a-SiO₂/a-HfO₂ (oxide layer: 75% Pd + 25% Sc) was studied in ML-DFT-r2SCAN (remark: a learned potential made the glass; this method failed a lab check; the HfO2 is largely crystalline), where its ΔVt equals -0.347 V.
Within ML-DFT-r2SCAN, a-SiO₂/a-HfO₂ (oxide layer: 75% Tb + 25% Ta) (remark: a learned potential made the glass; this method failed a lab check; the HfO2 is largely crystalline) is found to have a ΔVt of -0.288 V.
Within ML-DFT-r2SCAN, a-SiO₂/a-HfO₂ (oxide layer: 75% La + 25% Ag) (remark: a learned potential made the glass; this method failed a lab check; the HfO2 is largely crystalline) is found to have a ΔVt of -0.815 V.
Within ML-DFT-r2SCAN, a-SiO₂/a-HfO₂ (oxide layer: 75% Tb + 25% Ce) (remark: a learned potential made the glass; this method failed a lab check; the HfO2 is largely crystalline) is found to have a ΔVt of -0.453 V.